Estimates for ideal, clean interfaces

surrogate r2SCAN+rVV10 gives Zr₂Si(101) with a ZrSi(111) overlayer a W_sep of 3.6 J/m^2.

surrogate r2SCAN+rVV10 gives P6/mmm ScB2(10-11) on Pa-3 RuTe2(110) (remark: this method failed a lab check: work of separation) a W_sep of 2.32 J/m^2.

surrogate r2SCAN+rVV10 gives SrCO₃(001) with a Pd₃Sn(111) overlayer (remark: this method failed a lab check: work of separation) a W_sep of 0.49 J/m^2.

surrogate r2SCAN+rVV10 predicts that the CuZn(110)/Sr-terminated SrMoO₃(001) interface (remark: this method has passed no lab check, and failed one on pairs that react) has a W_sep of 1.17 J/m^2.

surrogate r2SCAN+rVV10 predicts that Ti₃O(101̄1) with a Ti₂AlC(0001) overlayer has a W_sep of 3.66 J/m^2.

surrogate r2SCAN+rVV10 gives Im-3m Nb(100) on P-3m1 Co2AlSi2(0001) a W_sep of 4.42 J/m^2.

surrogate r2SCAN+rVV10 gives F-43m BeTe(111)B on P-421m BaTe3(100) a W_sep of 0.36 J/m^2.

surrogate r2SCAN+rVV10 predicts that RuS₂(100) with a CoAl(100) overlayer (remark: this method failed a lab check: work of separation) has a W_sep of 3.4 J/m^2.

surrogate r2SCAN+rVV10 gives YH₂(111) with a Ti₂AlC(0001) overlayer a W_sep of 2.27 J/m^2.

surrogate r2SCAN+rVV10 gives NiB(010) with a V₂GaC(0001) overlayer a W_sep of 4.67 J/m^2.

surrogate r2SCAN+rVV10 predicts that Pnma SrRuO3(010) on Fdd2 TiP2S6(100) (remark: this method failed a lab check: work of separation) has a W_sep of 0.64 J/m^2.

surrogate r2SCAN+rVV10 predicts that Bi₂Al₄O₉(100) with a MgGeAs₂(110) overlayer has a W_sep of 0.73 J/m^2.

surrogate r2SCAN+rVV10 gives Ni₃C(011̄2) with a NbGa₃(101) overlayer a W_sep of 4.07 J/m^2.

surrogate r2SCAN+rVV10 gives Pm-3m RuAl(100) on P6/mmm NbB2(0001) a W_sep of 6.08 J/m^2.

surrogate r2SCAN+rVV10 gives the Sr(001)/PdSi(011) interface (remark: this method has passed no lab check, and failed one on pairs that react) a W_sep of 2.12 J/m^2.

surrogate r2SCAN+rVV10 predicts that hexagonal BN(0001) with an Ag₂F(011̄1) overlayer (remark: this method failed a lab check: work of separation) has a W_sep of 0.43 J/m^2.

surrogate r2SCAN+rVV10 gives Ba₄As₂O(001) with a Bi(011̄2) overlayer (remark: this method failed a lab check: work of separation) a W_sep of 0.78 J/m^2.

surrogate r2SCAN+rVV10 gives CuPd(110) on Si-ended La2SiO5(010) (X1 oxyorthosilicate structure) (remark: this method failed a lab check: a work of adhesion's change between two substrates) a W_sep of 0.97 J/m^2.

surrogate r2SCAN+rVV10 gives Nb₄N₅(001) with a PtTe(0001) overlayer a W_sep of 1.03 J/m^2.

surrogate r2SCAN+rVV10 gives Pbcn FeAl3Si2(110) on P63/mmc C(0001) a W_sep of 0.29 J/m^2.

surrogate r2SCAN+rVV10 predicts that monoclinic MoO₂(010) with a TiSe₂(0001) overlayer has a W_sep of 0.3 J/m^2.

surrogate r2SCAN+rVV10 predicts that MnPd(101) with a Be(0001) overlayer has a W_sep of 3.21 J/m^2.

surrogate r2SCAN+rVV10 gives Cmcm BaPd(111) on I4/mcm CoSn2(101) a W_sep of 1.5 J/m^2.

surrogate r2SCAN+rVV10 gives In(001) with a NbRu(111) overlayer a W_sep of 3.13 J/m^2.

surrogate r2SCAN+rVV10 gives HfSi(110) with a BaPd(111) overlayer a W_sep of 1.91 J/m^2.

surrogate r2SCAN+rVV10 gives C2/m CuAl(001) on P-3m1 Sb2Te(0001) a W_sep of 1.13 J/m^2.

surrogate r2SCAN+rVV10 predicts that RuO₂(110) with a LaNi₂(100) overlayer has a W_sep of 3.81 J/m^2.

surrogate r2SCAN+rVV10 gives Pm-3m ScPt(110) on C2/m TaTe2(20-1) a W_sep of 1.42 J/m^2.

surrogate r2SCAN+rVV10 predicts that Fm-3m PbTe(111) on Imm2 SrSi6N8(010) has a W_sep of 0.61 J/m^2.

surrogate r2SCAN+rVV10 gives tetragonal BaTiO₃(110) with a LiBr(110) overlayer a W_sep of 1.17 J/m^2.

surrogate r2SCAN+rVV10 gives SiGe(110) with a MgPd(100) overlayer (remark: this method failed a lab check: work of separation) a W_sep of 2.71 J/m^2.

surrogate r2SCAN+rVV10 gives Si(110) with a Ni₃S₂(011̄2) overlayer (remark: this method failed a lab check: work of separation) a W_sep of 3.14 J/m^2.